Estimated by a model fitted to DFT

## R-3c LaCuO3(01-12) on Pm-3m ScPd3(110)
ML-predicted r²SCAN+rVV10 results
work of interfacial separation: 4.3 J/m2

## P63/mmc Zr(0001) on Pnma LaYO3(100)
ML-predicted r²SCAN+rVV10 results
remark: this method failed a lab check: work of separation
work of interfacial separation: 2 J/m2

## Fddd TiSi2(001) on Fm-3m CsF(110)
ML-predicted r²SCAN+rVV10 results
remark: this method failed a lab check: work of separation
work of interfacial separation: 0.9 J/m2

## Fm-3m PtIn2(111)/P-3m1 Li2CeN2(0001) stack
ML-predicted r²SCAN+rVV10 results
remark: this method failed a lab check: work of separation
work of interfacial separation: 0.8 J/m2

## Fe(110) coating on TaSi2(11−21)
ML-predicted r²SCAN+rVV10 results
remark: this method has passed no lab check, and failed one on pairs that react
work of separation (WoS): 4.1 J/m2

## Pnma YCuS2(100)/I4/mmm Sr2TiO4(001) stack
ML-predicted r²SCAN+rVV10 results
work of interfacial separation: 0.5 J/m2

## Pm-3m Sr3BiN(100)/R-3 MgTiO3(01-12) stack
ML-predicted r²SCAN+rVV10 results
work of interfacial separation: 1.9 J/m2

## Fm-3m Cs2ZrCl6(110)/Cc Cu2GeS3(010) stack
ML-predicted r²SCAN+rVV10 results
work of interfacial separation: 0.3 J/m2